Machine-learning estimates for real and hypothetical materials (not calculations)

* In0.5Ga0.5As/ZnTe on InP(001): ML-HSE06 with spin–orbit coupling predicted band gap Eg of ZnTe 1.9 eV